About these data: all values are estimated by a machine-learned model of the named method and are neither calculated nor measured. Some random noise has been added.

The bulk-to-interface transfer energy (dopant energy at the best interface site minus that in the semiconductor) for Na at an interstitial site at the amorphous HfSiO4/Si(001) interface (remark: an idealized interface; a learned potential made the glass), according to ML-predicted r2SCAN, is -3.36 eV.
In ML-predicted HSE06, the binding energy (cost of moving the two defects far apart, all species neutral) associated with bixbyite Sc2O3 with one Sc atom in an interstitial position sitting right next to interstitial Zr is about -0.5 eV.
The ML-predicted HSE06 data give the complex binding energy (sum of the two neutral formation energies minus that of the neutral pair) for the first-neighbour pair formed by a single Zn interstitial and interstitial Au in 4H-SiC as about 2.3 eV.
The value we adopt for the ML-predicted HSE06 association energy (energy released on pairing, with all species neutral) of a single Ag interstitial paired with substitutional C on the O site at nearest-neighbour distance in α-Al2O3 is 5.0 eV.
This section concerns the vacancy-dopant cluster Be2V in silicon with Al at an interstitial site attached (remark: all defects neutral), whose interstitial trapping energy in ML-predicted HSE06 is 4.46 eV.
System: the amorphous Dy0.9Si0.1O1.55/SiGe(001) heterointerface hosting Te on the Si sublattice (remark: an idealized interface; a learned potential made the glass); functional: ML-predicted r2SCAN; segregation energy per dopant atom: -0.67 eV.
The ML-predicted HSE06 result for the binding energy (separated minus paired, all defects neutral) of Cd at a site normally held by Mg and F on the O sublattice side by side in rock-salt MgO is 1.8 eV.
The table lists the ML-predicted HSE06 association energy (energy released on pairing, with all species neutral) for N on a host lattice site and Cu on a host lattice site in adjacent positions in the silicon lattice as 2.48 eV.
ML-predicted HSE06 complex binding energy (sum of the two neutral formation energies minus that of the neutral pair) for Fe occupying one W site and an adsorbed Ti atom on neighbouring sites in monolayer WSe2: about 3.8 eV.
Method: ML-predicted r2SCAN; property: segregation energy (dopant energy at the best interface site minus that inside the semiconductor); structure: Bi on a host lattice site at the junction of Hf2Cu and SiGe(110) (remark: an idealized interface); value: -1.39 eV.
ML-predicted r2SCAN predicts the bulk-to-interface transfer energy (dopant energy at the best interface site minus that in the semiconductor) for Bi on the Si sublattice at the boundary between Si(110) and a film of IrSi (remark: an idealized interface) to be -0.69 eV.
Based on ML-predicted HSE06, the pairing energy (isolated neutral defects minus neutral pair, positive if bound) for a pair of adjacent defects in SiGe comprising Pd at a site normally held by Si and an interstitial Zr atom is estimated at 2.0 eV.
With the ML-predicted r2SCAN functional, the best-site segregation energy (interface minus semiconductor interior) for the Sc interstitial in the interfacial region of amorphous SiO2/Ge(001) (remark: an idealized interface; a learned potential made the glass) works out to about -3.8 eV.
ML-predicted r2SCAN | interstitial Nb at the plane of contact between WC (WC type) and Si(001) (remark: an idealized interface) | segregation energy (best interface site versus semiconductor bulk, negative values favour pile-up) | about -1.7 eV
In the ML-predicted HSE06 description of Hf occupying one Ga site as a nearest neighbour of an empty P lattice site in zinc-blende GaP, the binding energy (neutral pair relative to its separate neutral parts, positive if bound) is 1.71 eV.
